Learned estimates of DFT results for known or invented materials

[ML-DFT (r2SCAN)] amorphous Ni44Si24B32 (at.%) (remark: a learned potential made the glass): density = 6.08 g/cm³
[ML-r2SCAN+rVV10] amorphous Mg69Co21B10 oxide (remark: a learned potential made the glass): density = 3.41 g/cm³
[ML-r2SCAN+rVV10] amorphous Si0.58La0.25Ti0.17O1.04N0.56 (remark: a learned potential made the glass): density = 4.06 g/cm³
[ML-DFT (r2SCAN)] amorphous Ta66Zr14B20 (at.%) (remark: a learned potential made the glass): density = 13.49 g/cm³
[ML-r2SCAN+rVV10] amorphous In44Ge56 (at.%) (remark: a learned potential made the glass): density = 6.29 g/cm³
[ML-r2SCAN+rVV10] amorphous Al2O3–CaO–SiO2 (25.8 mol% Al2O3, 37.7 mol% CaO, 36.5 mol% SiO2) (remark: a learned potential made the glass): density = 2.81 g/cm³
[ML-r2SCAN+rVV10] amorphous Al85Mg15 oxide (remark: a learned potential made the glass): density = 3.10 g/cm³
[ML-DFT (r2SCAN)] amorphous Co89Al11 (at.%) (remark: a learned potential made the glass): density = 8.21 g/cm³
[ML-DFT (r2SCAN)] amorphous Zr71W18N11 (at.%) (remark: a learned potential made the glass): density = 8.29 g/cm³
[ML-r2SCAN+rVV10] amorphous MgO–B2O3 (82.4 mol% MgO, 17.6 mol% B2O3) (remark: a learned potential made the glass): density = 2.77 g/cm³
[ML-r2SCAN+rVV10] amorphous La49Hf34Si17 oxide (remark: a learned potential made the glass): density = 6.71 g/cm³
[ML-r2SCAN+rVV10] amorphous Ge36P8Se56 (remark: a learned potential made the glass): density = 4.32 g/cm³
[ML-r2SCAN+rVV10] amorphous HfO2–MgO (77 mol% HfO2, 23 mol% MgO) (remark: a learned potential made the glass): density = 8.51 g/cm³
[ML-r2SCAN+rVV10] amorphous Pb41Si40Ti19 oxide (remark: a learned potential made the glass): density = 5.35 g/cm³
[ML-r2SCAN+rVV10] amorphous Ta2O5–ZrO2–TiO2–HfO2 (65.3 mol% Ta2O5, 21.5 mol% ZrO2, 8.3 mol% TiO2, 5 mol% HfO2) (remark: a learned potential made the glass): density = 7.24 g/cm³
[ML-DFT (r2SCAN)] amorphous Co86Sc10P4 (at.%) (remark: a learned potential made the glass): density = 7.84 g/cm³
[ML-r2SCAN+rVV10] amorphous W21As60Te12S7 (at.%) (remark: a learned potential made the glass): density = 6.84 g/cm³
[ML-DFT (r2SCAN)] amorphous Zr28Ta17Si55 (at.%) (remark: a learned potential made the glass): density = 7.05 g/cm³
[ML-r2SCAN+rVV10] amorphous Ta0.96Al0.04O1.5N0.64 (remark: a learned potential made the glass): density = 8.34 g/cm³
[ML-r2SCAN+rVV10] amorphous Ti49La27Sc14Zr10 oxide (remark: a learned potential made the glass): density = 4.88 g/cm³
[ML-r2SCAN+rVV10] amorphous Si0.51Al0.36B0.13O1.63N0.09 (remark: a learned potential made the glass): density = 2.43 g/cm³
[ML-r2SCAN+rVV10] amorphous Al53Hf40Mo7 oxide (remark: a learned potential made the glass): density = 6.30 g/cm³
[ML-r2SCAN+rVV10] amorphous PbO–Y2O3–HfO2 (74.4 mol% PbO, 11.1 mol% Y2O3, 14.4 mol% HfO2) (remark: a learned potential made the glass): density = 7.84 g/cm³
[ML-DFT (r2SCAN)] amorphous Co58Zr21P21 (at.%) (remark: a learned potential made the glass): density = 7.55 g/cm³